ML estimates for real and hypothetical materials (not simulated directly).

Within ML-r2SCAN+U, a neutral Ba vacancy (V_Ba) in Mg14BaMnO16 (P4/mmm) (at the Ba-rich extreme) is found to have an energy of formation of 3.30 eV.
Within ML-r2SCAN+rVV10, a neutral S vacancy (V_S) in W3MoS8 (P-6m2) (at the S-rich extreme) is found to have an energy of formation of 3.15 eV.
Within ML-r2SCAN meta-GGA, a neutral O vacancy (V_O) in CsPaPuO6 (Imma) (at the O-rich extreme) is found to have an energy of formation of 2.68 eV.
A neutral O vacancy in ZnY2O4 (Fd-3m) (O-rich) was studied in ML-r2SCAN meta-GGA, where its energy of formation equals 5.72 eV.
Within ML-r2SCAN meta-GGA, a neutral Pt vacancy in TiPtSi (Pnma) (Pt-rich) is found to have an energy of formation of 3.03 eV.
A neutral Sn vacancy (V_Sn) in Bi6SnO12 (R-3) (at the Sn-rich extreme) was studied in ML-r2SCAN meta-GGA, where its energy of formation equals 6.98 eV.
Within ML-r2SCAN meta-GGA, a neutral O vacancy (V_O) in CaCu3Mn3SnO12 (R-3) (at the O-rich extreme) is found to have an energy of formation of 2.88 eV.
A neutral O vacancy in LuTaO4 (I41md) (O-rich) was studied in ML-r2SCAN meta-GGA, where its energy of formation equals 6.75 eV.
A neutral Co vacancy (V_Co) in FeCo5Ga2 (R-3m) (at the Co-rich extreme) was studied in ML-r2SCAN meta-GGA, where its energy of formation equals 0.93 eV.
A neutral Cs vacancy (V_Cs) in CsHgS (Cmmm) (at the Cs-rich extreme) was studied in ML-r2SCAN meta-GGA, where its energy of formation equals 3.36 eV.
A neutral S vacancy in Cd4Te3S (Pmm2) (S-rich) was studied in ML-r2SCAN+rVV10, where its energy of formation equals 2.83 eV.
A neutral Be vacancy (V_Be) in chalcopyrite BeSnP2 (at the Be-rich extreme) was studied in ML-r2SCAN meta-GGA, where its energy of formation equals 3.54 eV.
Within ML-r2SCAN meta-GGA, a neutral Ge vacancy in Al2Ti2Ge3 (C2/m) (Ge-rich) is found to have an energy of formation of 1.35 eV.
A neutral O vacancy (V_O) in EuNb2GeIrO11 (P-1) (at the O-rich extreme) was studied in ML-r2SCAN meta-GGA, where its energy of formation equals 1.73 eV.
A neutral Ag vacancy (V_Ag) in Ba6AgAu (R-3) (at the Ag-rich extreme) was studied in ML-r2SCAN meta-GGA, where its energy of formation equals 0.49 eV.
Within ML-r2SCAN+rVV10, a neutral C vacancy in CsCSe (Pmma) (C-rich) is found to have an energy of formation of 1.63 eV.
A neutral Zn vacancy in ZrCu4Zn8 (I4/mmm) (Zn-rich) was studied in ML-r2SCAN meta-GGA, where its energy of formation equals 1.02 eV.
Within ML-r2SCAN meta-GGA, a neutral O vacancy (V_O) in YScZrO5 (P4mm) (at the O-rich extreme) is found to have an energy of formation of 6.10 eV.
A neutral Sr vacancy (V_Sr) in Sr2CaPd2 (P4/mbm) (at the Sr-rich extreme) was studied in ML-r2SCAN meta-GGA, where its energy of formation equals 1.96 eV.
A neutral O vacancy (V_O) in NiGePoO (P4/nmm) (at the O-rich extreme) was studied in ML-r2SCAN meta-GGA, where its energy of formation equals 3.17 eV.
A neutral S vacancy (V_S) in LiZr2S3 (P3_1) (at the S-rich extreme) was studied in ML-r2SCAN meta-GGA, where its energy of formation equals 4.28 eV.
A neutral Mn vacancy (Vac_Mn) in MnV2TeO7 (P-1) (at the Mn-rich extreme) was studied in ML-r2SCAN+U, where its energy of formation equals 4.21 eV.
Within ML-r2SCAN meta-GGA, a neutral Hf vacancy (V_Hf) in CaHf(PO4)2 (Pnma) (at the Hf-rich extreme) is found to have an energy of formation of 16.49 eV.
Within ML-r2SCAN meta-GGA, a neutral Pd vacancy (V_Pd) in Ni2Pd5 (I4/mmm) (at the Pd-rich extreme) is found to have an energy of formation of 1.23 eV.